Estimated by a model fitted to DFT

Pmmn Cu$_{3}$Sn(001) on a Pnma BaCO$_{3}$(001) substrate by ML-predicted r2SCAN+rVV10 (remark: this method failed a lab check: work of separation) => work of separation 0.47 J m-2
Cu(001) on WSi2(101) (molybdenum disilicide structure) by ML-predicted r2SCAN+rVV10 (remark: this method has passed no lab check, and failed one on pairs that react) => work of separation 3.23 J m-2
Im$\bar{3}$m Nb(100) on a P2$_{1}$/c La$_{2}$SiO$_{5}$(010) substrate by ML-predicted r2SCAN+rVV10 (remark: this method failed a lab check: work of separation) => work of separation 1.39 J m-2
P6$_{3}$/mcm Y$_{5}$Ge$_{3}$(10$\bar{1}$0) on a Fm$\bar{3}$m Pt(111) substrate by ML-predicted r2SCAN+rVV10 => work of separation 4.4 J m-2
Fm-3m Co2MnSi(111) on R-3m RbSmO2(10-14) by ML-predicted r2SCAN+rVV10 (remark: this method failed a lab check: work of separation) => work of separation 1.55 J m-2
I4$_{1}$/amd Mo$_{2}$N(001) on a P6$_{3}$/mmc Cd(0001) substrate by ML-predicted r2SCAN+rVV10 => work of separation 1.85 J m-2
Fm$\bar{3}$m PbS(100) on a P6$_{3}$/mmc SrIn$_{2}$P$_{2}$(0001) substrate by ML-predicted r2SCAN+rVV10 => work of separation 1.06 J m-2
Cmcm BaPd(111) on an I4/m Ti$_{5}$Te$_{4}$(100) substrate by ML-predicted r2SCAN+rVV10 => work of separation 0.88 J m-2